A fitted model's guesses for known or invented materials (not first-principles results)

crystal; space group; system; method; remark; result
Ti₃VN₄; #221; -; ML-r²SCAN; -; compression modulus 283 GPa
Ti₃Mn₈Pt; #156; -; ML-r²SCAN; -; compression modulus 88 GPa
(110)-oriented BiBO₃ surface; #33; from the bulk band edges; ML-r²SCAN; -; ionization potential 6.0 eV
γ-Sr₂GeSe₄; -; -; ML-r²SCAN+rVV10; -; effective hole mass 1.4 mₑ
Ti5Si; R32; (10-11) surface; ML-r²SCAN; -; surface energy per unit area 2.1 J/m^2
K0.5Na0.5TaO3/Sr0.5Pb0.5Hf0.5Ti0.5O3 on KTaO3(001); -; -; an ML model of a dielectric-dependent hybrid+SOC; this method failed a lab check; ΔEv (first layer relative to the second layer) -1.1 eV
Sc3RuIr2Si3; Amm2; -; ML-r²SCAN; -; unscreened plasma frequency 4.1 eV
amorphous tellurium titanium zirconium oxide (Ti/(Te+Ti+Zr) = 0.32, Zr/(Te+Ti+Zr) = 0.04); -; -; ML-r²SCAN+rVV10; a learned potential made the glass; gravimetric density 5.1 g/cc
a-Si–As–Te–Se (17 at.% Si, 5 at.% As, 13 at.% Te and 65 at.% Se); -; -; ML-r²SCAN with HSE06's shift; "a learned potential made the glass; this method failed a lab check"; predicted Tauc band gap 1.4 eV
Ca–Ta–La amorphous alloy (78 at.% Ca, 17 at.% Ta and 5 at.% La); -; -; ML-r²SCAN; "a learned potential made the glass; the modulus is about 15% above a fully relaxed glass's"; tensile modulus 20 GPa
I4/mmm TiAl3(001) on F-43m AlSb(110); -; -; ML-r²SCAN+rVV10 with HSE06 band edges; this method failed a lab check; barrier height ΦBn 0.9 eV
Hf₂Zn₄Ga₂AgPd; #44; -; ML-r²SCAN; -; compression modulus 124 GPa
MgCo₂O₄; #74; -; ML-r²SCAN; -; static relative permittivity 10
platinum(100)–single-layer hafnium diselenide interface; -; -; ML-r²SCAN+rVV10 with HSE06 band edges; this method failed a lab check; barrier height ΦBn 0.5 eV
bilayer CrCuP₂S₆; -; -; ML-r²SCAN+rVV10; this method failed a lab check; interfacial work of separation 0.27 J/m^2
P4mm lead titanate (210)/Pm3̄m HoTl(100); -; -; ML-r²SCAN+rVV10; this method failed a lab check; separation work 3.6 J/m^2